About these data: all values are estimated by a machine-learned model of the named method and are neither calculated nor measured. Some random noise has been added.

With the ML-predicted HSE06 functional, the binding energy (energy released when two neutral defects form a neutral pair) for one Pd atom in an interstitial position directly beside a single Mg atom replacing Si in Si (Fd-3m) works out to about 2.0 eV.
Our ML-predicted HSE06 estimate of the defect-defect binding energy for the first-neighbour pair formed by interstitial Cr and Sc at an interstitial site in SiGe (remark: all defects neutral) is about 1.2 eV.
If you need the neutral-pair binding energy for W substituting for Ge directly beside the O-on-Ge substitution in SiGe, ML-predicted HSE06 gives about 0.81 eV.
Using ML-predicted HSE06, we find that the interstitial-to-cluster binding energy for silicon containing the Ti_i defect attached to a dopant-vacancy complex of composition AlV (remark: all defects neutral) is 2.54 eV.
Next is interstitial Pt attached to a monovacancy with four Sn substituted in its first shell in Ge, where ML-predicted HSE06 puts the incremental binding energy (separate cluster and interstitial minus the combined complex, all neutral) at 2.14 eV.
If you need the pair binding energy for a pair of adjacent defects in SiGe, ordered as zinc blende (the real alloy is random) comprising O on the Ge sublattice and the Ba_Si substitutional defect (remark: all defects neutral), ML-predicted HSE06 gives about 3.88 eV.
In the case of a single S2BeV defect in silicon, the total neutral-cluster binding energy from ML-predicted HSE06 is 7.12 eV.
Note that the ML-predicted HSE06 binding energy (drop in energy from two distant neutral defects to one neutral pair) for the nearest-neighbour pair of the Ni interstitial and O substituting for Si in silicon is about 1.8 eV.
